Machine-learning estimates, not calculations

cassiterite (SnO2), single Ca atom replacing Sn immediately neighbouring substitutional Ge on the Sn site by ML-estimated HSE06 → stabilization energy of the pair in Ca_Sn(0) + Ge_Sn(0) → Ca_Sn–Ge_Sn(0) 0.61 eV
HfSiO4 in I41/amd, C on O moving with a neighbouring V_O in charge state +2, zircon-type by estimated r2SCAN → energy barrier for diffusion (excluding formation) 2.26 eV
zinc-blende SiGe, Zn_Ge-V_Si complex, an ordered alloy by ML-predicted HSE06 → binding energy associated with Zn_Ge(-2) + v_Si(-1) → Zn_Ge–v_Si(-3) 0.09 eV
NiSi2, S_Si–V_Si pair, fluorite-type by ML-predicted r2SCAN → migration barrier 1.48 eV